At the ML-r2SCAN level, the neutral rhodium vacancy in La$_{4}$RhCu in P2$_{1}$/m (μ_Rh at the Rh-rich limit) shows an E$_{f}$ of 2.18 eV.